A fitted model's guesses for materials that may not exist.

When amorphous Ni54Ta46 oxide is calculated with ML-r²SCAN with HSE06's shift (remark: a learned potential made the glass; this method failed a lab check), the predicted Tauc gap is 4.50 eV.
When amorphous Hf-Al-Si-Sr-O (cation ratio Hf:Al:Si:Sr = 52:22:20:6) is calculated with ML-r²SCAN with HSE06's shift (remark: a learned potential made the glass; this method failed a lab check), the predicted Tauc gap is 5.81 eV.
We ran ML-r²SCAN with HSE06's shift on amorphous Zr19.1Si9.2Ta7.1O45.2N19.4 (remark: a learned potential made the glass; this method failed a lab check) and found that its predicted Tauc gap is 3.62 eV.
When amorphous Ta-Y-Sr-O (cation ratio Ta:Y:Sr = 50:40:10) is calculated with ML-r²SCAN with HSE06's shift (remark: a learned potential made the glass; this method failed a lab check), the predicted Tauc gap is 5.01 eV.
When amorphous Ta38P6As2Te54 is calculated with ML-r²SCAN with HSE06's shift (remark: a learned potential made the glass; this method failed a lab check), the predicted Tauc gap is 1.55 eV.
When amorphous Al-Si-Hf-O (cation ratio Al:Si:Hf = 70:21:9) is calculated with ML-r²SCAN with HSE06's shift (remark: a learned potential made the glass; this method failed a lab check), the predicted Tauc gap is 6.08 eV.
When amorphous Ti67Bi14Si11Nb8 oxide is calculated with ML-r²SCAN with HSE06's shift (remark: a learned potential made the glass; this method failed a lab check), the predicted Tauc gap is 3.93 eV.
When amorphous Ge9Ga14Te30Se47 is calculated with ML-r²SCAN with HSE06's shift (remark: a learned potential made the glass; this method failed a lab check), the predicted Tauc gap is 0.93 eV.
When amorphous Al83Mg17 oxynitride with 11% N is calculated with ML-r²SCAN with HSE06's shift (remark: a learned potential made the glass; this method failed a lab check), the predicted Tauc gap is 4.79 eV.
When amorphous Sb40As14Te46 is calculated with ML-r²SCAN with HSE06's shift (remark: a learned potential made the glass; this method failed a lab check), the predicted Tauc gap is 0.54 eV.
When amorphous Al-Si-Y-Ca-O (cation ratio Al:Si:Y:Ca = 51:33:10:6) is calculated with ML-r²SCAN with HSE06's shift (remark: a learned potential made the glass; this method failed a lab check), the predicted Tauc gap is 6.27 eV.
We ran ML-r²SCAN with HSE06's shift on amorphous Al-La-Ga-Hf-O (cation ratio Al:La:Ga:Hf = 58:20:18:4) (remark: a learned potential made the glass; this method failed a lab check) and found that its predicted Tauc gap is 5.60 eV.